Pnma SrCaSn(100) on Pm-3m TbHg(110), fit 2
functional: ML-r2SCAN+rVV10
remark: this method failed a lab check
separation work: 1.19 J m⁻²

largely disordered Ni3Hf/ZrO2 stack
functional: ML-r2SCAN
remark: a learned potential made the glass
unrelaxed work of adhesion: 3.79 J m⁻²